Surrogate-model predictions

crystal, symmetry, system, method, result
2H-WSe2, -, complex of nitrogen at a selenium site and a copper interstitial, estimated HSE06, neutral-state association energy 1.83 eV
tetragonal SrTiO3, I4/mcm, N_O substitutional defect paired with In at a site normally held by Ti at nearest-neighbour distance, ML-HSE06, binding energy (positive if they attract) (In_Ti(-1) + N_O(+5) → In_Ti–N_O(+4)) 0.29 eV
4H-SiC, -, iron interstitial beside a Pt_C substitution, ML-HSE06, association energy for Pt_C(-1) + Fe_i(0) → Pt_C–Fe_i(-1) 1.29 eV
α-quartz SiO2, -, Si_i defect and one Fe atom in an interstitial position side by side, estimated HSE06, fixed-charge binding energy for Fe_i(0) + Si_i(+1) → Fe_i–Si_i(+1) 1.46 eV
wurtzite GaN, -, Cl on N's site next to Li on Ga's site, estimated HSE06, binding energy (positive if they attract) (Cl_N(+2) + Li_Ga(-2) → Cl_N–Li_Ga(0)) 2.93 eV
bixbyite In2O3, -, Fe on In's site next to Fe on In's site, ML-estimated HSE06, binding energy (positive if they attract) (Fe_In(0) + Fe_In(0) → Fe_In–Fe_In(0)) 0.12 eV
zinc-blende GaP, -, first-neighbour pair formed by a single Te atom replacing P and the F_P substitutional defect, ML-estimated HSE06, binding energy (positive if they attract) (F_P(+2) + Te_P(+1) → F_P–Te_P(+3)) -0.4 eV
zircon-type ZrSiO4, -, "Cd substituting for Si next to an extra, interstitial Cr atom", surrogate HSE06, binding energy associated with Cd_Si(-2) + Cr_i(0) → Cd_Si–Cr_i(-2) 0.58 eV
zinc-blende InP, -, gallium at an indium site paired with gallium at a phosphorus site, ML-estimated HSE06, neutral binding energy 0.43 eV
"In0.5Ga0.5As, with In and Ga in alternate (001) planes (the real alloy is mostly random)", -, nearest-neighbour configuration of Mg at a site normally held by In and Zr at a site normally held by In, ML-HSE06, binding energy (positive if they attract) (Mg_In(-1) + Zr_In(+1) → Mg_In–Zr_In(0)) 0.25 eV
"crystalline InGaZnO4, with Ga and Zn ordered in rows", -, P on Ga's site next to Sn on Ga's site, estimated HSE06, binding energy with the Fermi level at the valence band's top -0.64 eV
diamond-cubic Ge, Fd-3m, N on Ge's site next to Te on Ge's site, ML-HSE06, complex binding energy with E_F at the valence band's top 1.08 eV
diamond, -, Ge_C-Li_C complex, ML-HSE06, binding energy (positive if they attract) (Fermi level at the valence band's top) 2.98 eV
hafnon (HfSiO4), -, As replacing an O atom beside As substituting for Hf, ML-HSE06, reaction energy gain for As_Hf(+1) + As_O(+5) → As_Hf–As_O(+6) -0.59 eV
zincite (ZnO), -, Re_Zn-S_O pair, ML-HSE06, binding energy of the +2 complex 0.01 eV
zinc-blende GaAs, F-43m, Ta_Ga-Cu_i pair, ML-HSE06, binding energy in the neutral charge state 0.46 eV